# Properties predicted by machine learning for known or invented materials (not first-principles results)

the SrHfO3/KTaO3 interface on a (001) KTa0.5Nb0.5O3 substrate was studied in an ML model of a dielectric-dependent hybrid + SOC (remark: this method failed a lab check), where its conduction band offset (KTaO3 relative to SrHfO3) equals -2.37 eV.
the β-Al0.5In0.25Ga1.25O3/β-(AlxIn1−x)2O3 (x = 0.75) interface on a (−201) β-Al0.5Ga1.5O3 substrate was studied in an ML model of a dielectric-dependent hybrid + SOC (remark: this method failed a lab check), where its conduction band offset (β-Al1.5In0.5O3 relative to β-Al0.5In0.25Ga1.25O3) equals 0.71 eV.
the β-Ga2O3/β-(AlxGa1−x)2O3 (x = 0.125) interface on a (010) β-Al1.5In0.25Ga0.25O3 substrate was studied in an ML model of a dielectric-dependent hybrid + SOC (remark: this method failed a lab check), where its conduction band offset (β-Al0.25Ga1.75O3 relative to β-Ga2O3) equals 0.25 eV.
Within an ML model of a dielectric-dependent hybrid + SOC, the NaSbO3/BiAlxGa1−xO3 (x = 0.75) interface on a (001) SrTiO3 substrate (remark: this method failed a lab check) is found to have a conduction band offset (BiAl0.75Ga0.25O3 relative to NaSbO3) of 1.00 eV.
the BaSnO3/SrZrxGe1−xO3 (x = 0.5) interface on a (001) GdScO3 substrate was studied in an ML model of a dielectric-dependent hybrid + SOC (remark: this method failed a lab check), where its conduction band offset (SrZr0.5Ge0.5O3 relative to BaSnO3) equals 3.28 eV.
the β-Al0.25In0.25Ga1.5O3/β-Al1.5In0.25Ga0.25O3 interface on a (−201) β-Al1.25In0.5Ga0.25O3 substrate was studied in an ML model of a dielectric-dependent hybrid + SOC (remark: this method failed a lab check), where its conduction band offset (β-Al1.5In0.25Ga0.25O3 relative to β-Al0.25In0.25Ga1.5O3) equals 0.85 eV.
Within an ML model of a dielectric-dependent hybrid + SOC, the KTaO3/Ba0.5Sr0.5Sn0.5Ti0.5O3 interface on a (001) NaSbO3 substrate (remark: this method failed a lab check) is found to have a conduction band offset (Ba0.5Sr0.5Sn0.5Ti0.5O3 relative to KTaO3) of 1.46 eV.
Within an ML model of a dielectric-dependent hybrid + SOC, the SrSnxTi1−xO3 (x = 0.25)/KNbO3 interface on a (001) GdScO3 substrate (remark: this method failed a lab check) is found to have a conduction band offset (KNbO3 relative to SrSn0.25Ti0.75O3) of -0.77 eV.
Within an ML model of a dielectric-dependent hybrid + SOC, the BaSnO3/KNbO3 interface on a (001) BaZrO3 substrate (remark: this method failed a lab check) is found to have a conduction band offset (KNbO3 relative to BaSnO3) of 0.25 eV.
Within an ML model of a dielectric-dependent hybrid + SOC, La0.5Bi0.5ScO3/PbSnO3 on BaHf0.25Sn0.75O3(001) (remark: this method failed a lab check) is found to have a conduction band offset (PbSnO3 relative to La0.5Bi0.5ScO3) of -1.01 eV.
the BiAlxSc1−xO3 (x = 0.75)/LaAlO3 interface on a (001) AgSbO3 substrate was studied in an ML model of a dielectric-dependent hybrid + SOC (remark: this method failed a lab check), where its conduction band offset (LaAlO3 relative to BiAl0.75Sc0.25O3) equals 1.58 eV.
Within an ML model of a dielectric-dependent hybrid + SOC, the β-Al1.5In0.25Ga0.25O3/β-Al1.25In0.25Ga0.5O3 interface on a (001) β-Ga2O3 substrate (remark: this method failed a lab check) is found to have a conduction band offset (β-Al1.25In0.25Ga0.5O3 relative to β-Al1.5In0.25Ga0.25O3) of -0.21 eV.
Within an ML model of a dielectric-dependent hybrid + SOC, the KTaO3/BaHfxGe1−xO3 (x = 0.25) interface on a (001) Sr0.5Ca0.5ZrO3 substrate (remark: this method failed a lab check) is found to have a conduction band offset (BaHf0.25Ge0.75O3 relative to KTaO3) of -0.17 eV.
the SrHfO3/LaGaO3 interface on a (001) KSbO3 substrate was studied in an ML model of a dielectric-dependent hybrid + SOC (remark: this method failed a lab check), where its conduction band offset (LaGaO3 relative to SrHfO3) equals -0.31 eV.
Within an ML model of a dielectric-dependent hybrid + SOC, the LaxBi1−xInO3 (x = 0.5)/KxNa1−xNbO3 (x = 0.5) interface on a (001) KNbO3 substrate (remark: this method failed a lab check) is found to have a conduction band offset (K0.5Na0.5NbO3 relative to La0.5Bi0.5InO3) of -1.74 eV.
Within an ML model of a dielectric-dependent hybrid + SOC, the KNbxSb1−xO3 (x = 0.25)/CaZrO3 interface on a (001) CaZrO3 substrate (remark: this method failed a lab check) is found to have a conduction band offset (CaZrO3 relative to KNb0.25Sb0.75O3) of 3.35 eV.